Formula	Symmetry	Method	Result
hexagonal Ag2MnTeO6	P6322, hexagonal	ML-HSE06	electronic contribution to the dielectric constant 4.90
Cs2Te2Ag	Cc	ML-r²SCAN	ε_∞ (r2SCAN) 6.16
rhombohedral NbSI	R3m, rhombohedral	ML-HSE06	electronic contribution to the dielectric constant 8.9
monoclinic Pb4BiO7	P21, monoclinic	ML-r2SCAN and HSE06	electronic contribution to the dielectric constant 5.56
monoclinic NH4GaO(PO4)·H2O	P21, monoclinic	ML-HSE06	electronic contribution to the dielectric constant 2.48
orthorhombic AgCuFeCrO4	Pmc21, orthorhombic	ML-HSE06	electronic contribution to the dielectric constant 6.08
dysprosium aluminum garnet (Dy3Al5O12)	-	ML-r²SCAN	ε_∞ (r2SCAN) 3.46
RaCaLa4O8	I4/mmm	ML-r²SCAN	ε_∞ (r2SCAN) 4.15
monoclinic Cs3Co5Ag2F15	C2/m, monoclinic	ML-r2SCAN+U and HSE06	electronic contribution to the dielectric constant 2.45
cubic zinc orthotitanate	Fd-3m, cubic	ML-HSE06	electronic contribution to the dielectric constant 4.18
triclinic La3AuO6	P-1, triclinic	ML-HSE06	electronic contribution to the dielectric constant 4.37
monoclinic ZnBa4(CN2)5	C2, monoclinic	ML-r2SCANh	electronic contribution to the dielectric constant 3.40
monoclinic CsGd7ZnTe9Se3	P21/m, monoclinic	ML-HSE06	electronic contribution to the dielectric constant 6.79
tetragonal CrGeVO6	P42nm, tetragonal	ML-HSE06, on the structure from r2SCAN+U	electronic contribution to the dielectric constant 6.68
rhombohedral CaMoF6	R-3, rhombohedral	ML-r2SCAN+U and HSE06	electronic contribution to the dielectric constant 2.09
monoclinic SnW2S8	P2/c, monoclinic	ML-r²SCAN	ε_∞ (r2SCAN) 8.2